At the ML-r2SCAN+rVV10 level, ZnF2(110) grown on CuAlS2(110) shows a shortest interfacial contact distance of 1.76 Å.

At the ML-r2SCAN+rVV10 level, Fm-3m CaF2(110) on P41212 TeO2(110) shows a shortest interfacial contact distance of 2.27 Å.